# Neural-network predictions for known or invented materials (not simulated directly)

ML-r2SCAN run on SrFeOSe in I-42m finished: r2SCAN-calculated ε_inf = 5.74
ML-HSE06 run on Nd2O3 in P-3m1 finished: high-frequency dielectric constant = 4.14
ML-HSE06 run on Zr2FePtBi2 in I-42d finished: high-frequency dielectric constant = 18.6
ML-HSE06 run on BaZn2Po2O7 in Imm2 finished: high-frequency dielectric constant = 4.22
ML-HSE06 run on Sr8O7(O2) in Immm finished: high-frequency dielectric constant = 3.26
ML-r2SCAN and r2SCAN+rVV10 run on MgZnGe2As4 in I-4 finished: high-frequency dielectric constant = 11.6
ML-r2SCAN run on LaAl3S6 in P21/m finished: r2SCAN-calculated ε_inf = 6.43
ML-HSE06 run on FeCrNbO7 in P-1 finished: high-frequency dielectric constant = 4.29
ML-r2SCAN run on Sr3AlWN5 in Pc finished: r2SCAN-calculated ε_inf = 4.93
ML-HSE06 run on CsNiAsO4 in Cm finished: high-frequency dielectric constant = 2.89
ML-HSE06 run on Sr2RhTaS6 in I4/m finished: high-frequency dielectric constant = 9.8
ML-HSE06 run on cadmium selenide (CdSe) in P42/mnm finished: high-frequency dielectric constant = 5.69
ML-r2SCAN run on AgCu2AsS4 in I-42m finished: r2SCAN-calculated ε_inf = 11.9
ML-r2SCAN run on CaSrGe4O4As4 in P1 finished: high-frequency dielectric constant = 7.00
ML-r2SCAN run on ZnSnO3 in R3c finished: high-frequency dielectric constant = 4.36
ML-HSE06 run on SiO2N in Pm finished: high-frequency dielectric constant = 2.16
ML-PBEsol+U run on Ba2MnMoO6 in Fm-3m finished: high-frequency dielectric constant = 5.79
ML-r2SCAN run on KLaO2 in R-3m finished: high-frequency dielectric constant = 3.47
ML-r2SCAN+U and HSE06 run on Ba2ZnIrO6 in Fm-3m finished: high-frequency dielectric constant = 5.72
ML-r2SCAN run on Li2MoPb2O6 in I213 finished: high-frequency dielectric constant = 4.22
ML-HSE06 run on Rb3Gd3GePdPtO12 in P42nm finished: high-frequency dielectric constant = 4.28
ML-r2SCAN run on Ba2SrI6 in P-62m finished: r2SCAN-calculated ε_inf = 4.13
ML-r2SCAN+U and HSE06 run on Eu3FeO6 in Cmc21 finished: high-frequency dielectric constant = 4.28
ML-HSE06 run on Ba2Mg3MnF12 in R3 finished: high-frequency dielectric constant = 2.16